# Values estimated by a neural network for real and hypothetical materials (not simulated directly)

At the ML-DFT-HSE06 level, SrIn2GeO6 (Cmmm) shows a ΔH_f of -1.9 eV/atom. At the ML-DFT-r2SCAN level, Pd8AuAs2 (P-1, No. 2) shows a ΔH_f of -0.3 eV/atom.